Machine-learning estimates, not calculations

Q: What does ML-predicted HSE06 give for B on Hf's site next to Zr on Hf's site in monoclinic HfO2 (remark: shallow levels aren't counted)?
A: The transition level for -2/-3 relative to the VBM is 5.46 eV.

Task: estimate the surrogate HSE06 result for the Ge_Si-Li_Si complex in α-quartz SiO2.
Answer: binding energy (positive if they attract) (Fermi level at mid-gap) 0.25 eV

Task: estimate the estimated HSE06 result for Mg substituting for W paired with a Be_i interstitial in bulk 2H-WS2 (remark: shallow levels aren't counted).
Answer: -1/-2 charge-state transition energy above the VBM 1.46 eV

Q: What does ML-estimated HSE06 give for N on Si's site next to Sn on Si's site in zinc-blende SiGe [F-43m] (an ordered alloy)?
A: The pair binding energy (N_Si(+1) + Sn_Si(0) → N_Si–Sn_Si(+1)) is 0.22 eV.

Task: estimate the surrogate HSE06 result for the first-neighbour pair formed by In at a site normally held by Ge and the F-on-O substitution in alpha-quartz GeO2 [P3121].
Answer: fixed-charge binding energy for F_O(+1) + In_Ge(0) → F_O–In_Ge(+1) 0.94 eV

Task: estimate the ML-HSE06 result for the nearest-neighbour pair of a single Mo atom replacing Ga and O on the N sublattice in wurtzite GaN.
Answer: charge-neutral pair binding energy 0.55 eV

Q: What does estimated r2SCAN give for vacancy-assisted As on Al sites (with V_Al) in charge state -1 in Al2O3 (corundum)?
A: The kinetic barrier to long-range diffusion is 2.53 eV.

Q: What does surrogate HSE06 give for the I-on-O substitution adjacent to the V_Mg defect in periclase (MgO) (remark: shallow levels aren't counted)?
A: The location of ε(+1/-1) above the valence band edge is 1.8 eV.

Q: What does estimated r2SCAN give for migration of interstitial tantalum in ZnTe [F-43m] (zinc-blende, charge +3)?
A: The migration barrier is 1.45 eV.

Q: What does ML-predicted HSE06 give for the nearest-neighbour pair of Na substituting for Sn and the S_O substitutional defect in litharge-type SnO (remark: shallow levels aren't counted)?
A: The transition level above valence band (0/-1) is 0.32 eV.

Q: What does ML-HSE06 give for Sr_Zn bound to a nearest-neighbour Zn vacancy, q = -2 in zinc-blende ZnSe?
A: The activation energy for migration is 1.76 eV.

Task: estimate the surrogate HSE06 result for the first-neighbour pair formed by substitutional Be on the C site and an extra Cr atom between lattice sites in diamond (remark: shallow levels aren't counted).
Answer: thermodynamic 0/-1 level above the valence band 3.62 eV

Task: estimate the ML-predicted r2SCAN result for Lu hopping via vacancies in TiSi2 [Fddd] (C54, on Si's site, paired with a vacancy of Si).
Answer: kinetic barrier to long-range diffusion 1.95 eV

Task: estimate the ML-HSE06 result for Ge on Ga's site next to P on Ga's site in zinc-blende GaAs (remark: shallow levels aren't counted).
Answer: E(+3/+2) − E_VBM 0.51 eV

Task: estimate the ML-estimated HSE06 result for a nearest-neighbor pair of interstitial Co and substitutional Be on the Si sublattice in 4H-SiC.
Answer: fixed-charge binding energy (q = +1) 2.62 eV

Q: What does ML-estimated HSE06 give for Zr substituting for Y as a nearest neighbour of B on the Y sublattice in C-type Y2O3?
A: The binding energy evaluated at mid-gap is 0.39 eV.